* Ba2WO5 in C2: ML-r2SCAN total infrared intensity 6080 km/mol